amorphous SiO2-Sc2O3-MgO (molar ratio 59.8:14.9:25.3)
functional: an ML model of a learned potential
density: 2.78 g/cm³